Properties predicted by machine learning (not simulated directly):

1. interface between Ni₂In₃ and β-Ga₂O₃(001): ML-r2SCAN meta-GGA interface energy per unit area 1.38 J m⁻²
2. Ba5Os2RuO12 in P1: ML-HSE06 hybrid DFT predicted Eg 1.80 eV
3. VTi₂GaO₈ (111) in P2₁/c, no. 14: ML-r2SCAN meta-GGA valence band maximum below the vacuum level 7.75 eV
4. orthorhombic CaSO₄(010)/monoclinic MgV₂O₆(001) stack: ML-r2SCAN+rVV10 with HSE06 band edges VBM of CaSO₄ relative to MgV₂O₆ -0.54 eV
5. ordered SnZr₀.₇₅Ti₀.₂₅O₃ (010) in P2₁, no. 4: ML-r2SCAN meta-GGA valence band maximum below the vacuum level 5.50 eV
6. SnS in Pnma, no. 62, Al_{Sn}: ML-r2SCAN+rVV10 with HSE06 band edges (remark: further charges may be stable) acceptor level (0/-) above Ev 0.81 eV
7. ordered InI₁.₈Br₁.₂O₉ in P1̄, no. 2: ML-r2SCAN+rVV10 modulus of elasticity in shear 21.8 GPa
8. Th3P4-type Nd₃S₄: ML-r2SCAN+rVV10 Drude plasma energy ħΩ_p 2.53 eV
9. Nb₃InO₆ in P1, no. 1: ML-r2SCAN meta-GGA formation energy per atom -2.41 eV per atom
10. NdICl2O9 in P21/c: ML-r2SCAN meta-GGA hole effective mass 11.7 m0
11. ordered Ga₀.₈₇₅In₀.₁₂₅P in F4̄3m, no. 216, neutral V_{Ga}, Ga-rich: ML-r2SCAN meta-GGA defect formation enthalpy ΔHf 4.59 eV
12. hexagonal TaSi₂(101̄1) on rhombohedral LiCoO₂(0001): ML-r2SCAN+rVV10 with HSE06 band edges (remark: this method failed a lab check) n-type barrier height 1.98 eV
13. V2S3 in P21/m, (10-1) surface: ML-r2SCAN meta-GGA energy of adsorption of CH₃ (r²SCAN meta-GGA) 0.84 eV
14. Pm-3m ZrRh3(110) on I-42d CdSiAs2(110): ML-r2SCAN+rVV10 (remark: this method failed a lab check) W_sep 3.49 J m⁻²
15. AgMgGaTe3 in C2221, Ge on Te's site: ML-r2SCAN with HSE06 band edges (remark: further charges may be stable) acceptor level (0/-) above Ev 0.74 eV
16. SrRb₄Br₆ (112̄0) in R3̄c, no. 167: ML-r2SCAN+rVV10 valence band maximum below the vacuum level 6.13 eV